# Surrogate-model predictions for possibly hypothetical materials

We ran ML-r²SCAN+rVV10 on a Co (0001)/calcite-type MgCO<sub>3</sub> (10−14) stack (remark: this method failed a lab check) and found that its interface separation energy is 0.58 J/m^2.
When a Re (0001)/Al-terminated aluminium diboride-type AlB<sub>2</sub> (10−14) stack is calculated with ML-r²SCAN+rVV10 (remark: this method failed a lab check), the interface separation energy is 3.76 J/m^2.